Estimates for ideal, clean interfaces

- tetragonal Cr5B3(001) on a kesterite Cu2ZnSnS4(100) substrate: ML-r2SCAN+rVV10 (remark: this method failed a lab check: work of separation) ideal work of separation 3.18 J/m^2
- cubic TiIr3(111) on a monoclinic CaGa4O7(100) substrate: ML-r2SCAN+rVV10 (remark: this method failed a lab check: work of separation) ideal work of separation 2.43 J/m^2
- tetragonal NbP(001) on a tetragonal Mo5Si3(110) substrate: ML-r2SCAN+rVV10 ideal work of separation 4.8 J/m^2
- P6322 BaAl2O4(0001) on C2/c ZnSiO3(100): ML-r2SCAN+rVV10 ideal work of separation 2.01 J/m^2
- cubic LiZn(110) on a trigonal Ta2C(01-11) substrate: ML-r2SCAN+rVV10 ideal work of separation 2.48 J/m^2
- cubic CdS(110) on a tetragonal Sm2O2Te(103) substrate: ML-r2SCAN+rVV10 ideal work of separation 0.72 J/m^2
- hexagonal MoN(11-20) on a hexagonal AlN(11-20) substrate: ML-r2SCAN+rVV10 (remark: this method failed a lab check: work of separation) ideal work of separation 2.97 J/m^2
- Pm-3m NiAl(110) on Im-3m Cr(100): ML-r2SCAN+rVV10 ideal work of separation 2.97 J/m^2
- P4/nmm ZrS(001) on P63/mmc CuScO2(11-22): ML-r2SCAN+rVV10 (remark: this method failed a lab check: work of separation) ideal work of separation 0.97 J/m^2
- tetragonal Sr2Nb5O9(001) on a rock-salt KF(100) substrate: ML-r2SCAN+rVV10 (remark: this method failed a lab check: work of separation) ideal work of separation 0.78 J/m^2
- tetragonal MoO2(101) on a hexagonal MoS2(0001) substrate: ML-r2SCAN+rVV10 (remark: this method failed a lab check: work of separation) ideal work of separation 0.64 J/m^2
- I41/amd NbBO4(110) on R-3m B6O(10-11): ML-r2SCAN+rVV10 ideal work of separation 3.33 J/m^2